Machine-learning estimates, not calculations

Compound & Symmetry & Case & Method & Result \\
\hline
molybdenite (MoS$_2$) & P6$_3$/mmc & Mg$_{Mo}$–Nb$_{Mo}$ & ML-estimated HSE & pair binding energy ((Mg$_{Mo}$–Nb$_{Mo}$)′′ formed from Mg$_{Mo}$′ + Nb$_{Mo}$′, > 0 is attractive) -0.28 eV \\
4H-SiC & P63mc & interstitial K next to interstitial vanadium (V, which isn't a vacancy) & surrogate HSE & pair binding energy ((K$_{i}$–vanadium$_{i}$)$^{×}$ formed from K$_{i}^{•}$ + vanadium$_{i}$′, > 0 is attractive) 1.11 eV \\
c-Si & - & F$_{Si}$–In$_{Si}$ & ML-estimated HSE & pair binding energy ((F$_{Si}$–In$_{Si}$)$^{×}$ formed from F$_{Si}^{•}$ + In$_{Si}$′, > 0 is attractive) 1.94 eV \\
alpha-Ge & - & V$_{Ge}$–Cr$_{i}$ & surrogate HSE & pair binding energy ((V$_{Ge}$–Cr$_{i}$)′′ formed from V$_{Ge}$′′′ + Cr$_{i}^{•}$, > 0 is attractive) 2.58 eV \\
bixbyite In$_2$O$_3$ & Ia$\bar{3}$ & Y$_{In}$–C$_{i}$ & estimated HSE & pair binding energy (E$_F$ = E$_v$ + E$_g$/2, > 0 is attractive) -0.54 eV \\
HfSiO4 & I41/amd & Mg on Si's site next to Ti on Si's site & ML-estimated HSE & pair binding energy ((Mg$_{Si}$–Ti$_{Si}$)$^{×}$ formed from Mg$_{Si}^{×}$ + Ti$_{Si}^{×}$, > 0 is attractive) 0.48 eV \\
HfZrO$_4$ & Pc & Sr$_{Hf}$–Zr$_{O}$, long-range-ordered alloy & surrogate HSE & pair binding energy ((Sr$_{Hf}$–Zr$_{O}$)$^{••}$ formed from Sr$_{Hf}$′′ + Zr$_{O}^{••••}$, > 0 is attractive) 2.15 eV \\
rutile SnO$_2$ & P4$_2$/mnm & Al$_{Sn}$–Cl$_{i}$ & ML-HSE & pair binding energy ((Al$_{Sn}$–Cl$_{i}$)$^{×}$ formed from Al$_{Sn}$′ + Cl$_{i}^{•}$, > 0 is attractive) 1.1 eV \\
rutile TiO$_2$ & P4$_2$/mnm & Al$_{Ti}$–C$_{O}$ & estimated HSE & pair binding energy ((Al$_{Ti}$–C$_{O}$)$^{•••}$ formed from Al$_{Ti}$′ + C$_{O}^{••••}$, > 0 is attractive) 0.88 eV \\
monoclinic HfO$_2$ & - & Al$_{Hf}$–V$_{Hf}$ & surrogate HSE & pair binding energy ((Al$_{Hf}$–V$_{Hf}$)′′′′′ formed from Al$_{Hf}$′ + V$_{Hf}$′′′′, > 0 is attractive) -0.01 eV \\
cubic BAs & - & P$_{As}$–Si$_{As}$ & surrogate HSE & pair binding energy ((P$_{As}$–Si$_{As}$)′ formed from P$_{As}^{×}$ + Si$_{As}$′, > 0 is attractive) -0.05 eV \\
beta-Si$_3$N$_4$ & P6$_3$/m & defect pair of the Fe interstitial and the vanadium interstitial & ML-HSE & pair binding energy ((Fe$_{i}$–vanadium$_{i}$)′′′ formed from Fe$_{i}$′′ + vanadium$_{i}$′, > 0 is attractive) 0.74 eV \\
InGaZnO$_4$ & P2/m & As$_{Zn}$–V$_{Ga}$, long-range-ordered alloy & ML-HSE & pair binding energy ((As$_{Zn}$–V$_{Ga}$)$^{••}$ formed from As$_{Zn}^{••}$ + V$_{Ga}^{×}$, > 0 is attractive) 1.63 eV \\
wurtzite ZnO & P63mc & Mg on Zn's site next to interstitial Na & surrogate HSE & pair binding energy (neutral defects, > 0 is attractive) 0 eV \\
monoclinic ZrO$_2$ & P2$_1$/c & Cl$_{O}$–Fe$_{i}$ & ML-predicted HSE & pair binding energy ((Cl$_{O}$–Fe$_{i}$)′′ formed from Cl$_{O}$′ + Fe$_{i}$′, > 0 is attractive) 0.64 eV \\
β-Ga$_2$O$_3$ & - & Hf$_{Ga}$–F$_{i}$ & estimated HSE & pair binding energy (neutral defects, > 0 is attractive) 3.81 eV \\